Surrogate-model predictions

When P63mc Ru7B3(0001) on Pm-3n Nb3Sn(111) is calculated with ML-r²SCAN+rVV10, the interface separation energy is 5.7 J/m2.

We ran ML-r²SCAN+rVV10 on bcc W(110)/Rb2Te(111) (remark: this method failed a lab check: work of separation) and found that its interface separation energy is 0.83 J/m2.

When NbB(010)/PbCl2(100) is calculated with ML-r²SCAN+rVV10 (remark: this method failed a lab check: work of separation), the interface separation energy is 1.53 J/m2.

When Pnma BaCu2S2(100) on P63mc CdBr2(0001) [4H polytype] is calculated with ML-r²SCAN+rVV10, the interface separation energy is 0.47 J/m2.